LiAuF4 (C2/c) was studied in ML-r²SCAN, where its static dielectric constant ε0 equals 4.98.